ZrTiSbAs (space group P-6m2); ML-r²SCAN; imaginary part of the dielectric constant due to interband transitions at 0.75 eV: 41.8
C9H11BrN2O (space group #2); ML-r²SCAN+rVV10 shifted to the HSE06 gap; direct absorption onset at α = 10 μm⁻¹: 3.98 eV
Ta9V7Cu6Ag (space group #156); ML-r²SCAN; lightness in the CIE L*a*b* color space: 80.8
Ni2ScTaO6 (space group #5), at 300 K; ML-r²SCAN+U; Λ_median of heat-carrying phonons: 80 nm